Estimates, from a fitted model

For each compound: ML-estimated point of fusion [K]; ML-estimated highest phonon frequency [cm-1]
NSn = 1250, 550
As1 Ce1 P3 Sc3 = 2103, 340
Ce1 Cs1 Ge1 S4 = 1408, 440
Cd3V2O8 (P21/c) = 1397, 880
bromine monochloride = 219, 410
Cd1 Fe2 Zr1 = 1433, 260
Al4 Gd1 = 1423, 360
Br3 Ni1 Tl1 = 814, 230
O6 Pb3 Sb2 = 1004, 620
Bi2 In6 S15 Te3 Ti3 = 1106, 370
Li4Mg3H10 = 816, 1300
TmCrGe<sub>0.24</sub>B<sub>3.76</sub> = 2405, 880
Ho1 Rb1 Se3 Zn1 = 1466, 230
Cu18 Mg3 Ti2 (Fd-3m) = 1164, 320
Al9 Ga4 Nd1 O21 = 1888, 880
Na1 P1 Pb1 S4 = 923, 570
Mg1 O4 Sc2 = 2612, 660
Pr2In6Ga6Se9S12 = 1205, 380
Mn(SO4)2 = 728, 1300
Ba<sub>6.3</sub>Sr<sub>0.7</sub>O<sub>12</sub>Br<sub>2</sub> = 1511, 670
Eu1 F8 Rb2 Te1 = 883, 530
Cs3 F6 La1 = 1155, 370
Ba2 Br10 Mg3 = 883, 270
Al2Gd3 (P4/mbm) = 1409, 240
B3 Cd2 = 1311, 900
B1 Se3 = 636, 730
I6 Rb3 Sm1 = 895, 140
Ge5 La2 Pt3 = 1561, 240
Cu1 Ta3 = 2057, 240
Nd3 Tl5 (Cmcm) = 1355, 130
potassium metagermanate (Cmc2<sub>1</sub>) = 1261, 800
Al1 P2 Rb1 S7 = 861, 650